{"formula": "Bi2Zn3O6", "sg": "R-3c", "case": "(11-20) surface", "xc": "ML-r²SCAN+rVV10", "surface energy [J/m²]": 0.66}
{"formula": "Si–P–Nb–O glass (11.8 at.% Si, 11.2 at.% P, 7.3 at.% Nb and 69.7 at.% O)", "xc": "ML-r²SCAN with HSE06's shift", "remark": "a learned potential made the glass; this method failed a lab check", "predicted Tauc gap [eV]": 4.47}
{"formula": "Sr2ZnSi2O7", "sg": "P-421m", "case": "neutral O vacancy, O-rich", "xc": "ML-r2SCAN", "defect formation enthalpy ΔH_f [eV]": 5.41}
{"formula": "monoclinic CdAg2SiTe2Se2", "sg": "#5", "case": "Li on the Cd site", "xc": "ML-r²SCAN+rVV10 with HSE06 band edges", "remark": "further charges may be stable", "acceptor ionization energy (0/1-) [eV]": 0.06}
{"formula": "Cs15KRb3EuF22", "sg": "Pc", "xc": "ML-r2SCAN", "shear modulus of elasticity [GPa]": 10.0}
{"formula": "Ta–Ti–Hf–O glass (19.5 at.% Ta, 6.6 at.% Ti, 3.9 at.% Hf and 69.9 at.% O)", "xc": "ML-r²SCAN+rVV10", "remark": "a learned potential made the glass", "energy of formation [eV/atom]": -3.16}
{"formula": "hexagonal S2O5", "sg": "#190", "xc": "ML-r²SCAN+D4", "ε_s": 4.92}
{"formula": "hexagonal Ga7LaGeAs10", "sg": "#174", "case": "temperature: 300 K", "xc": "ML-r2SCAN", "κ_lat without phonon-isotope scattering [W/(m K)]": 6.5}
{"formula": "triclinic Zr9YO20", "sg": "#1", "xc": "ML-r2SCAN", "hole effective mass m_h* [m_0]": 5.9}
{"formula": "monoclinic Ca2SiO4 (C2S)", "sg": "#14", "case": "(010) slab, from the bulk band edges", "xc": "ML-HSE06", "ionization potential (IP) [eV]": 6.23}
{"formula": "ZnTiO3", "sg": "R-3", "case": "Sm on Zn's site", "xc": "ML-HSE06", "remark": "further charges may be stable; 4f levels left out", "trap level E_t − E_v (1+/0) [eV]": 4.08}
{"formula": "Sr2CaB2N4", "sg": "R-3m", "xc": "ML-r2SCAN", "hole effective mass m_h* [m_0]": 1.16}
{"formula": "monoclinic C4H4BrCsN2O3", "sg": "#14", "xc": "ML-r²SCAN+rVV10", "formation enthalpy [eV/atom]": -0.72}
{"formula": "rhombohedral CrMo3Nd3BaO12", "sg": "#146", "case": "temperature: 300 K", "xc": "ML-r²SCAN+U", "κ_lat without phonon-isotope scattering [W/(m K)]": 3.12}
{"formula": "monoclinic SnZr2S6", "sg": "#12", "xc": "ML-r²SCAN+rVV10", "remark": "without LO-TO splitting", "highest Γ-point phonon frequency [cm^-1]": 337}
{"formula": "orthorhombic CrFeLi2O4", "sg": "#74", "xc": "ML-r²SCAN+U, with HSE06's ε∞", "ε_s": 16.9}
{"formula": "RhAs/c-BN(001) Schottky contact", "xc": "ML-r2SCAN", "specific interface energy γ_i [J/m²]": 4.68}
{"formula": "orthorhombic Pd2Ni2CoSrF22", "sg": "#62", "xc": "ML-r2SCAN", "remark": "without LO-TO splitting", "highest Γ-point phonon frequency [cm^-1]": 728}
{"formula": "Rb2LiYF6", "sg": "Fm-3m", "case": "(111) surface", "xc": "ML-r2SCAN", "ionization potential (IP) [eV]": 7.27}
{"formula": "orthorhombic Al3AgIn", "sg": "#62", "xc": "ML-r2SCAN", "plasma frequency ω_p [eV]": 6.06}
{"formula": "Cd4TeS3", "sg": "Pmm2", "case": "interstitial Te, in the growth that favours it most", "xc": "ML-r²SCAN+rVV10 with HSE06 band edges", "remark": "further charges may be stable", "formation energy with the Fermi level at midgap [eV]": 1.96}
{"formula": "KEr2Ag3Te5", "sg": "Pmmn", "xc": "ML-r²SCAN+rVV10", "average electron effective mass [m_0]": 0.51}
{"formula": "In5Sb4I", "sg": "Immm", "case": "(101) surface", "xc": "ML-r²SCAN+rVV10", "work function φ [eV]": 4.46}
{"formula": "rhombohedral W2Ti3B4N4", "sg": "#166", "case": "(0001) slab", "xc": "ML-PBEsol", "surface energy [J/m²]": 1.50}